Approximate values from a learned model for real and hypothetical materials (not calculations).

When a WIr contact to SiGe (001) is calculated with ML-r²SCAN with HSE06 band edges (remark: this method failed a lab check), the electron barrier is 0.75 eV.
We ran ML-r²SCAN with HSE06 band edges on a cobalt aluminide contact to gallium nitride (0001) (remark: this method failed a lab check) and found that its electron barrier is 0.78 eV.